Rough figures, taken from calculations and perturbed at random.

For a system consisting of the Ge(Al)–C(O) pair in α-Al2O3 (R-3c) (remark: C_O–Ge_Al(+3) has rearranged away from the named sites), the approximate HSE06 transition level above valence band (+3/+1) is 2.30 eV.
Note that the approximate HSE06 binding energy (positive if they attract) (between neutral defects) for C on O's site next to Ge on In's site in bixbyite In2O3 (Ia-3) is about 0.60 eV.
For reference, the approximate r²SCAN segregation energy (from the interior of Al0.25Ga0.75N) for P replacing N at the interface between Al0.25Ga0.75N and the GaN(0001) substrate (2.85 × 10¹⁴ atoms per square centimeter) is -0.33 eV.
Checked the approximate r²SCAN+rVV10 work of separation for Y3Ge5 (001)/cubic La (110) and got 2.37 J/m².
